At the ML-r²SCAN+rVV10 level, a cubic YSb(100)/tetragonal PrOI(001) stack (remark: this method failed a lab check) shows a work of interfacial separation of 0.3 J/m².
At the ML-r²SCAN+rVV10 level, P21/m HfTe3(001) on Pbam PbZrO3(001) (remark: this method failed a lab check) shows a work of interfacial separation of 0.4 J/m².
According to ML-r²SCAN+rVV10, a trigonal Ta₂C(0001)/orthorhombic MgB₇(011) stack (remark: this method failed a lab check) has a work of interfacial separation of 4.6 J/m².
According to ML-r²SCAN+rVV10, Fm-3m TiN(100) on Pm-3m SrTiO3(110), fit 3 (remark: this method failed a lab check) has a work of interfacial separation of 1.2 J/m².
According to ML-r²SCAN+rVV10, P3221 SiO2(10-10) on Immm K2PtS2(011) (remark: this method failed a lab check) has a work of interfacial separation of 1.3 J/m².
According to ML-r²SCAN+rVV10, a cubic SrF₂(111)/rhombohedral GeSb₂Te₄(0001) stack (remark: this method failed a lab check) has a work of interfacial separation of 0.2 J/m².
According to ML-r²SCAN+rVV10, an orthorhombic perovskite SrRuO₃(010)/cubic BaTe(100) stack (remark: this method failed a lab check) has a work of interfacial separation of 1.3 J/m².
According to ML-r²SCAN+rVV10, a monoclinic Ga₂O₃(100)/orthorhombic GeS(100) stack (remark: this method failed a lab check) has a work of interfacial separation of 0.4 J/m².
At the ML-r²SCAN+rVV10 level, a cubic LaCd(110)/trigonal CaZn₂P₂(0001) stack (remark: this method failed a lab check) shows a work of interfacial separation of 1.6 J/m².
At the ML-r²SCAN+rVV10 level, R-3m Sb2Te3(0001) on R-3m KSmS2(0001) (remark: this method failed a lab check) shows a work of interfacial separation of 0.2 J/m².
At the ML-r²SCAN+rVV10 level, a half-Heusler YPtSb(110)/YbTa₅(0001) [P6/mmm] stack (remark: this method failed a lab check) shows a work of interfacial separation of 3.0 J/m².
At the ML-r²SCAN+rVV10 level, a tetragonal Sr₃SiO₅(110)/rhombohedral YOF(0001) stack (remark: this method failed a lab check) shows a work of interfacial separation of 0.7 J/m².
According to ML-r²SCAN+rVV10, Pm-3m Ti3AlN(100) on P-6m2 WC(11-20) (remark: this method failed a lab check) has a work of interfacial separation of 4.8 J/m².
According to ML-r²SCAN+rVV10, a cubic Ir(110)/L12 NbIr₃(110) stack (remark: this method failed a lab check) has a work of interfacial separation of 7.0 J/m².
According to ML-r²SCAN+rVV10, a cubic KMgF₃(100)/monoclinic Ba₂Bi₂O₅(100) stack (remark: this method failed a lab check) has a work of interfacial separation of 0.6 J/m².
According to ML-r²SCAN+rVV10, a ferroelectric orthorhombic HfO₂(100)/cubic PtSn₂(111) stack (remark: this method failed a lab check) has a work of interfacial separation of 0.7 J/m².
At the ML-r²SCAN+rVV10 level, Pm-3m TmMg(100) on Fm-3m TaN(100) (remark: this method failed a lab check) shows a work of interfacial separation of 2.7 J/m².
According to ML-r²SCAN+rVV10, I4/mmm In(110) on P-3m1 CaMg2Bi2(0001) (remark: this method failed a lab check) has a work of interfacial separation of 0.8 J/m².
At the ML-r²SCAN+rVV10 level, a cubic La₂Hf₂O₇(110)/WO₂(101) [P4₂/mnm] stack (remark: this method failed a lab check) shows a work of interfacial separation of 1.5 J/m².
At the ML-r²SCAN+rVV10 level, a rhombohedral CaCO₃(101̄4)/cubic CaTe(100) stack (remark: this method failed a lab check) shows a work of interfacial separation of 0.6 J/m².
According to ML-r²SCAN+rVV10, a rock-salt MgO(100)/cubic CaS(100) stack, lattice match 2 (remark: this method failed a lab check) has a work of interfacial separation of 0.4 J/m².
At the ML-r²SCAN+rVV10 level, a triclinic CaGe₂O₅(010)/trirutile Bi₂MgO₆(100) stack (remark: this method failed a lab check) shows a work of interfacial separation of 1.4 J/m².
At the ML-r²SCAN+rVV10 level, a cubic TiC(100)/L12 HfIr₃(111) stack (remark: this method failed a lab check) shows a work of interfacial separation of 3.8 J/m².
According to ML-r²SCAN+rVV10, an α-Al(111)/C-type Gd₂O₃(110) stack (remark: this method failed a lab check) has a work of interfacial separation of 1.2 J/m².
At the ML-r²SCAN+rVV10 level, a tetragonal MoO₂(100)/cubic ZnGa₂O₄(100) stack (remark: this method failed a lab check) shows a work of interfacial separation of 2.4 J/m².
At the ML-r²SCAN+rVV10 level, Pm-3m SrMg(100) on Pm-3m LaPd3(100) (remark: this method failed a lab check) shows a work of interfacial separation of 3.1 J/m².
At the ML-r²SCAN+rVV10 level, an orthorhombic Co₂Si(101)/hexagonal CdS(0001)A stack (remark: this method failed a lab check) shows a work of interfacial separation of 1.9 J/m².
According to ML-r²SCAN+rVV10, a cubic RbCl(100)/zircon-type HfSiO₄(101) stack (remark: this method failed a lab check) has a work of interfacial separation of 0.8 J/m².
According to ML-r²SCAN+rVV10, a rock-salt InTe(100)/rhombohedral B₆As(101̄1) stack (remark: this method failed a lab check) has a work of interfacial separation of 1.6 J/m².
At the ML-r²SCAN+rVV10 level, a cubic FeNi₃(100)/kesterite Cu₂ZnGeTe₄(001) stack (remark: this method failed a lab check) shows a work of interfacial separation of 2.6 J/m².
At the ML-r²SCAN+rVV10 level, a cubic Sc₄C₃(100)/cubic Rb₃AuO(100) stack (remark: this method failed a lab check) shows a work of interfacial separation of 1.5 J/m².
At the ML-r²SCAN+rVV10 level, a C-type Ho₂O₃(110)/orthorhombic Cs₂P₃(001) stack (remark: this method failed a lab check) shows a work of interfacial separation of 0.4 J/m².